Surrogate-model predictions

formula & space group & system & theory & migration barrier [eV] \\
\hline
GaN & P6_3mc & migration of the manganese interstitial, wurtzite, q=+1 & surrogate hybrid DFT (HSE06) & 1.28 \\
MgO & Fm-3m & Ti migration by the interstitial mechanism, rock-salt, charge 0 & estimated DFT (r2SCAN) & 0.66 \\
Al2O3 & R-3c & migration of the cobalt interstitial, corundum, q=0 & ML-predicted DFT (r2SCAN) & 1.6 \\
Ga2O3 & C2/m & migration of the palladium interstitial, β-phase, q=+2 & surrogate DFT (r2SCAN) & 0.78 \\